About these data: all values are estimated by a machine-learned model of the named method and are neither calculated nor measured. Some random noise has been added.

Checked the ML-predicted HSE06 hybrid DFT interstitial binding energy (relative to the existing neutral cluster and a distant neutral interstitial, positive if bound) for Ge containing interstitial Pt attached to a monovacancy with three Te substituted in its first shell and got 1.37 eV.
Within ML-predicted HSE06 hybrid DFT, the binding energy Eb (positive = bound) for neutral defects for Zn at an interstitial site neighboring an As substitutional in Si comes to about 0.3 eV.
ML-predicted HSE06 hybrid DFT | Cu on Ge's site next to Sn on Ge's site in diamond-cubic Ge (Fd-3m) | pairing energy (positive = bound) for neutral defects | about 0.3 eV
Based on ML-predicted HSE06 hybrid DFT, the binding energy of the complex (positive = bound) for neutral pair from neutral constituents for the Alᵢ-Ni_Si complex in zinc-blende Si₀.₅Ge₀.₅ (F4̄3m, #216, compositionally ordered alloy) is estimated at 2.8 eV.
Result for a defect pair of a substitutional Mg atom and a substitutional Br atom in Ge, ML-predicted HSE06 hybrid DFT level, pairing energy (isolated defects minus complex) for neutral defects: 2.6 eV.
Turning to a vacancy with one S and two Si on neighbouring lattice sites in diamond-cubic Ge (Fd-3m), the ML-predicted HSE06 hybrid DFT full dissociation energy (cost of separating the cluster into a vacancy and individual dopants, all neutral) amounts to about 1.79 eV.
The ML-predicted HSE06 hybrid DFT number for the binding energy (positive if they attract) (between neutral defects) of the cobalt–sulfur complex (Co_Si–S_i) in zincblende Si0.5Ge0.5 (an ordered alloy) is about 1.1 eV.
With ML-predicted HSE06 hybrid DFT, the association energy (energy cost of separating the pair) for neutral defects for a Mo_Si-Na_i pair in Si-I is 1.19 eV.
Method: ML-predicted HSE06 hybrid DFT; property: pair binding energy for neutral pair from neutral constituents (energy released on pairing); structure: vanadium on Si's site next to Zr on Ge's site in zinc-blende SiGe (F-43m, an ordered alloy); value: about 2.3 eV.
